Estimated by a model fitted to DFT

formula; theory; remark; result
Pm-3m ZrRh3(110) on Fm-3m Au(100); ML-predicted r2SCAN+rVV10; -; work per unit area to separate the interface into two free surfaces 3.6 J m-2
orthorhombic Nb2B3(010)/fluorite-type PtIn2(111); ML-predicted r2SCAN+rVV10; -; work per unit area to separate the interface into two free surfaces 2.6 J m-2
tetragonal TiAl3(101)/B27-TiB(101); ML-predicted r2SCAN+rVV10; -; work per unit area to separate the interface into two free surfaces 4 J m-2
I41/a CaZnF4(101) on P42/nmc ZrO2(001); ML-predicted r2SCAN+rVV10; -; work per unit area to separate the interface into two free surfaces 1.3 J m-2
cubic LaTe(100)/rhombohedral Ti5Al2C3(0001); ML-predicted r2SCAN+rVV10; -; work per unit area to separate the interface into two free surfaces 1.9 J m-2
orthorhombic VB(010)/cubic PbS(110); ML-predicted r2SCAN+rVV10; this method failed a lab check: work of separation; work per unit area to separate the interface into two free surfaces 2.2 J m-2
Ag(001)/LiYF4(101); ML-predicted r2SCAN+rVV10; this method failed a lab check: a work of adhesion's change between two substrates; reversible work per unit area to separate the interface into two free surfaces 0.4 J m-2
tetragonal MnF2(110)/orthorhombic Ag2BaSnS4(001); ML-predicted r2SCAN+rVV10; -; work per unit area to separate the interface into two free surfaces 0.6 J m-2
P4/mmm NbRu(110) on Pnma BaI2(100); ML-predicted r2SCAN+rVV10; this method failed a lab check: work of separation; work per unit area to separate the interface into two free surfaces 0.9 J m-2
Fm-3m PtSn2(111) on F-43m AlSb(111)A; ML-predicted r2SCAN+rVV10; this method failed a lab check: work of separation; work per unit area to separate the interface into two free surfaces 1.1 J m-2
413 MAX phase AlTi4N3(0001)/perovskite GdGaO3(110); ML-predicted r2SCAN+rVV10; this method failed a lab check: work of separation; work per unit area to separate the interface into two free surfaces 2.9 J m-2
cubic CoAl(110)/fluorite-type RaF2(111); ML-predicted r2SCAN+rVV10; this method failed a lab check: work of separation; work per unit area to separate the interface into two free surfaces 0.9 J m-2
orthorhombic Ni2Ge(100)/rhombohedral BaSnF6(10-10); ML-predicted r2SCAN+rVV10; this method failed a lab check: work of separation; work per unit area to separate the interface into two free surfaces 0.6 J m-2
tetragonal AlGaAs2(001) [zincblende (100)]/orthorhombic Sr3Sn2O7(100); ML-predicted r2SCAN+rVV10; -; work per unit area to separate the interface into two free surfaces 1.1 J m-2
P42/mnm TaO2(101) on P4mm BaTiO3(110); ML-predicted r2SCAN+rVV10; this method failed a lab check: work of separation; work per unit area to separate the interface into two free surfaces 1.7 J m-2
I4/mcm Ta5Si3(211) on P63/mmc MoS2(0001); ML-predicted r2SCAN+rVV10; this method failed a lab check: work of separation; work per unit area to separate the interface into two free surfaces 0.8 J m-2
cubic Ba3SnO(110)/tetragonal ZnSiAs2(110); ML-predicted r2SCAN+rVV10; this method failed a lab check: work of separation; work per unit area to separate the interface into two free surfaces 1.2 J m-2
orthorhombic Mo2C(010)/tetragonal LiOH(001); ML-predicted r2SCAN+rVV10; this method failed a lab check: work of separation; work per unit area to separate the interface into two free surfaces 1 J m-2
fcc Cu(110)/α-W(111); ML-predicted r2SCAN+rVV10; -; work per unit area to separate the interface into two free surfaces 4.2 J m-2
monoclinic MoO2(10-1)/trigonal Sb2Te(0001); ML-predicted r2SCAN+rVV10; -; work per unit area to separate the interface into two free surfaces 0.3 J m-2
hexagonal ZrB2(10-11)/tetragonal HfH2(101); ML-predicted r2SCAN+rVV10; -; work per unit area to separate the interface into two free surfaces 3.2 J m-2
tetragonal PrOI(001)/cubic Rb2Te(110); ML-predicted r2SCAN+rVV10; -; work per unit area to separate the interface into two free surfaces 0.2 J m-2
bcc K(100)/fcc Rh(100); ML-predicted r2SCAN+rVV10; -; work per unit area to separate the interface into two free surfaces 1.4 J m-2
orthorhombic Ba2ZnSb2(010)/tetragonal BaSe3(001); ML-predicted r2SCAN+rVV10; -; work per unit area to separate the interface into two free surfaces 0.8 J m-2
hexagonal Sc5Ge3(10-10)/hexagonal CuS(0001); ML-predicted r2SCAN+rVV10; -; work per unit area to separate the interface into two free surfaces 3.7 J m-2
cubic Nb3Al2C(100)/trigonal La2O2S(0001); ML-predicted r2SCAN+rVV10; this method failed a lab check: work of separation; work per unit area to separate the interface into two free surfaces 1.5 J m-2
P213 RhSi(100) on Pnnm OsSb2(101); ML-predicted r2SCAN+rVV10; this method failed a lab check: work of separation; work per unit area to separate the interface into two free surfaces 2.4 J m-2
hexagonal SrPd5(0001)/monoclinic MoO2(010); ML-predicted r2SCAN+rVV10; -; work per unit area to separate the interface into two free surfaces 1.8 J m-2
hexagonal YCu5(10-10)/cubic ScSb(100); ML-predicted r2SCAN+rVV10; -; work per unit area to separate the interface into two free surfaces 1.7 J m-2
TaN(10-10) [P-62m]/rhombohedral Ni3C(11-23); ML-predicted r2SCAN+rVV10; -; work per unit area to separate the interface into two free surfaces 4.2 J m-2
Pd(001)/BeAl2O4(100); ML-predicted r2SCAN+rVV10; this method failed a lab check: a work of adhesion's change between two substrates; reversible work per unit area to separate the interface into two free surfaces 1.7 J m-2
fcc Cu(110)/tetragonal AgGaSe2(101); ML-predicted r2SCAN+rVV10; this method failed a lab check: work of separation; work per unit area to separate the interface into two free surfaces 1.6 J m-2